Estimated by a model fitted to DFT

estimated r²SCAN+rVV10 predicts that the orthorhombic W₂C(111)/hexagonal Tm(0001) interface has a work of separation (WoS) of 3.98 J/m^2. estimated r²SCAN+rVV10 gives the orthorhombic LaRh(001)/orthorhombic RuP₂(010) interface (remark: this method failed a lab check: work of separation) a work of separation (WoS) of 2.47 J/m^2. estimated r²SCAN+rVV10 predicts that the tetragonal In(110)/cubic CaF₂(111) interface (remark: this method failed a lab check: work of separation) has a work of separation (WoS) of 0.27 J/m^2. estimated r²SCAN+rVV10 gives the tetragonal Nb₄O₅(100)/W(110) (Im-3m) interface a work of separation (WoS) of 3.97 J/m^2. estimated r²SCAN+rVV10 gives Pd(001) on Ta2Si(112) (CuAl2 structure) (remark: this method has passed no lab check, and failed one on pairs that react) an interfacial cleavage energy of 4.55 J/m^2. estimated r²SCAN+rVV10 gives Fm-3m InTe(100) on P42/mnm GeO2(100) (remark: this method failed a lab check: work of separation) a work of separation (WoS) of 0.52 J/m^2. estimated r²SCAN+rVV10 predicts that Fm-3m Pd(110) on Cmce BaSiN2(010) (remark: this method failed a lab check: work of separation) has a work of separation (WoS) of 1.21 J/m^2. estimated r²SCAN+rVV10 predicts that the tetragonal LaCuOS(001)/cubic ZnGa₂O₄(100) interface has a work of separation (WoS) of 1.46 J/m^2. estimated r²SCAN+rVV10 predicts that the cubic YRh₂(100)/orthorhombic Cu₃Al(001) interface has a work of separation (WoS) of 3.19 J/m^2. estimated r²SCAN+rVV10 gives the tetragonal Nb₃Si₂(111)/cubic LaZn(100) interface a work of separation (WoS) of 3.07 J/m^2. estimated r²SCAN+rVV10 gives I4/mcm Hf2Si(211) on C2/m TaSb2(20-1) a work of separation (WoS) of 2.32 J/m^2. estimated r²SCAN+rVV10 predicts that P-3m1 Ti2O(10-10) on Fd-3m MgCu2(100) has a work of separation (WoS) of 3.58 J/m^2. estimated r²SCAN+rVV10 predicts that the tetragonal TiAl(001)/tetragonal Hf₅Te₄(110) interface has a work of separation (WoS) of 2.34 J/m^2. estimated r²SCAN+rVV10 gives the cubic CoAl₂O₄(100)/cubic AlAs(100) interface a work of separation (WoS) of 2.92 J/m^2. estimated r²SCAN+rVV10 gives R-3c LaAlO3(10-11) on P212121 GeF2(101) a work of separation (WoS) of 1.32 J/m^2. estimated r²SCAN+rVV10 predicts that the cubic ScRh₃(100)/cubic HfO₂(110) interface (remark: this method failed a lab check: work of separation) has a work of separation (WoS) of 1.91 J/m^2. estimated r²SCAN+rVV10 predicts that the monoclinic Cu₆Sn₅(001)/monoclinic TaSb₂(20-1) interface has a work of separation (WoS) of 1.39 J/m^2. estimated r²SCAN+rVV10 predicts that the orthorhombic RuSb₂(101)/trigonal BiPO₄(10-10) interface has a work of separation (WoS) of 0.79 J/m^2. estimated r²SCAN+rVV10 gives the tetragonal AgGaTe₂(101)/cubic SrS(100) interface a work of separation (WoS) of 0.34 J/m^2. estimated r²SCAN+rVV10 predicts that the tetragonal WSi₂(101)/cubic Li(100) interface has a work of separation (WoS) of 2.32 J/m^2. estimated r²SCAN+rVV10 gives Pbcn FeAl3Si2(100) on I41/amd HfSiO4(110) (remark: this method failed a lab check: work of separation) a work of separation (WoS) of 1.29 J/m^2. estimated r²SCAN+rVV10 predicts that the cubic ScSe(100)/rhombohedral Ni₃Se₂(10-11) interface has a work of separation (WoS) of 1.3 J/m^2. estimated r²SCAN+rVV10 gives the W(110) (Im-3m)/cubic AlP(110) interface (remark: this method failed a lab check: work of separation) a work of separation (WoS) of 2.94 J/m^2. estimated r²SCAN+rVV10 predicts that the orthorhombic CaTi₂O₄(001)/trigonal IrGe₄(10-11) interface has a work of separation (WoS) of 1.59 J/m^2. estimated r²SCAN+rVV10 predicts that P63/mmc V2AlC(0001) on P3221 SiO2(10-11) (remark: this method failed a lab check: work of separation) has a work of separation (WoS) of 3.32 J/m^2. estimated r²SCAN+rVV10 predicts that P6/mmm YCu5(10-10) on Fm-3m Al(111) has a work of separation (WoS) of 2.48 J/m^2. estimated r²SCAN+rVV10 predicts that the hexagonal VB₂(10-12)/tetragonal TaNi₂(001) interface has a work of separation (WoS) of 5.27 J/m^2. estimated r²SCAN+rVV10 gives the hexagonal Nb₃S₄(10-10)/cubic Co₂MnGe(110) interface a work of separation (WoS) of 1.94 J/m^2. estimated r²SCAN+rVV10 predicts that the tetragonal ZrO₂(100)/hexagonal AlN(11-20) interface has a work of separation (WoS) of 2.12 J/m^2. estimated r²SCAN+rVV10 gives P-3m1 ZrS2(0001) on Pa-3 MgSe2(110) a work of separation (WoS) of 0.25 J/m^2. estimated r²SCAN+rVV10 gives the cubic LaPt₂(100)/orthorhombic NbB(111) interface a work of separation (WoS) of 3.37 J/m^2. estimated r²SCAN+rVV10 predicts that a Pd(001) coating on rhenium diboride-structured ReB₂(11−20) (remark: this method has passed no lab check, and failed one on pairs that react) has an interfacial cleavage energy of 4.65 J/m^2.